Estimated by a model fitted to DFT

cubic KMgF3 (100) covered by cubic SnTe (100) by ML-r2SCAN+rVV10 → W_sep 0.3 J m-2
trigonal SnSe2 (0001) covered by orthorhombic HfTe5 (010) by ML-r2SCAN+rVV10 (remark: this method failed a lab check: work of separation) → W_sep 0.2 J m-2
Ca (111)/Mo2N (100) (anti-anatase structure) interface by ML-r2SCAN+rVV10 (remark: this method has passed no lab check, and failed one on pairs that react) → W_sep 2.1 J m-2
rhombohedral PdCoO2 (01-12) covered by orthorhombic BaPd (111) by ML-r2SCAN+rVV10 → W_sep 1.7 J m-2
hexagonal NbN (10-11) covered by hexagonal Ti (0001) by ML-r2SCAN+rVV10 → W_sep 4.2 J m-2
Fd-3m NdMg2(100) on I4/mcm SrS2(001) by ML-r2SCAN+rVV10 (remark: this method failed a lab check: work of separation) → W_sep 2.5 J m-2
rhombohedral AlF3 (01-12) covered by CsCl-type LiTl (100) by ML-r2SCAN+rVV10 (remark: this method failed a lab check: work of separation) → W_sep 0.9 J m-2
tetragonal ZnP2 (001) covered by cubic La (110) by ML-r2SCAN+rVV10 (remark: this method failed a lab check: work of separation) → W_sep 2 J m-2
Pm-3m HfRu(110) on Pm-3m Cu3Au(111) by ML-r2SCAN+rVV10 → W_sep 3.8 J m-2
hexagonal C (0001) covered by monoclinic Pd5B2 (100) by ML-r2SCAN+rVV10 → W_sep 0.8 J m-2
Pm-3m CsPbCl3(100) on Fm-3m MgS(100) by ML-r2SCAN+rVV10 → W_sep 0.4 J m-2
P63/mmc Zn(0001) on Pnma NiGe(001) by ML-r2SCAN+rVV10 → W_sep 1.7 J m-2
P6222 NbSi2(0001) on I4/mcm Mo5Si3(110) by ML-r2SCAN+rVV10 → W_sep 4.3 J m-2
tetragonal W5Si3 (101) covered by orthorhombic Cu2SnTe3 (010) by ML-r2SCAN+rVV10 → W_sep 2 J m-2
hexagonal MoC (10-10) covered by monoclinic TaSb2 (20-1) by ML-r2SCAN+rVV10 → W_sep 2 J m-2
cuprite Cu2O (110) covered by cubic SrMg (110) by ML-r2SCAN+rVV10 (remark: this method failed a lab check: work of separation) → W_sep 2.6 J m-2
tetragonal AuI (001) covered by cubic VN (100) by ML-r2SCAN+rVV10 (remark: this method failed a lab check: work of separation) → W_sep 0.5 J m-2
β-Ag2MoO4 (111) covered by tetragonal CuAu (101) by ML-r2SCAN+rVV10 (remark: this method failed a lab check: work of separation) → W_sep 1.1 J m-2
hexagonal CaIn2P2 (0001) covered by CsCl-type TmTl (111) by ML-r2SCAN+rVV10 (remark: this method failed a lab check: work of separation) → W_sep 1.9 J m-2
rhombohedral CsGeI3 (11-20) covered by hexagonal WSe2 (0001) by ML-r2SCAN+rVV10 → W_sep 0.2 J m-2
rock-salt KI (110) covered by cubic MnS (100) by ML-r2SCAN+rVV10 → W_sep 0.3 J m-2
Im-3m W(110) on Pnma Ca3SiO(100) by ML-r2SCAN+rVV10 (remark: this method failed a lab check: work of separation) → W_sep 1.3 J m-2
double perovskite Ca3WO6 (001) covered by tetragonal BaTiO3 (100) by ML-r2SCAN+rVV10 → W_sep 2.9 J m-2
tetragonal Ba2OTe (001) covered by tetragonal ZrO2 (100) by ML-r2SCAN+rVV10 → W_sep 0.5 J m-2